Learned estimates of DFT results (not calculations):

Calculations on a film of cubic gold(111) on cubic scandium nitride (100) with ML-r2SCAN+rVV10 (remark: this method failed a lab check) yield a work of separation of 1.32 J/m².
With ML-r2SCAN, we obtain for a film of Mg2Cu on aluminum nitride (000-1) an interfacial energy per unit area (γ_int) of 1.55 J/m².
With ML-r2SCAN with HSE06's shift, we obtain for amorphous Si46Al30Zr24 oxide (remark: a learned potential made the glass; this method failed a lab check) an estimated Tauc band gap of 5.70 eV.
With ML-r2SCAN, we obtain for TaVCrSbO8 [#152] a r2SCAN-calculated ε_inf of 5.73.
Calculations on Hg2BeTe3 [#9] (at 300 K) with ML-r2SCAN yield a lattice thermal conductivity κ_pure of isotopically pure material of 0.71 W/mK.
Calculations on Ag2TlRuO4 [#10] (at 300 K) with ML-r2SCAN+U yield a lattice thermal conductivity κ_pure of isotopically pure material of 5.8 W/mK.
Calculations on the (110) surface of Pd4Au3 [Immm] with ML-r2SCAN yield a γ_surf of 1.34 J/m².
With ML-r2SCAN, we obtain for the (11-1) facet of Ca4SnAs4 [#9] (from the bulk band edges) an ionization energy of 3.58 eV.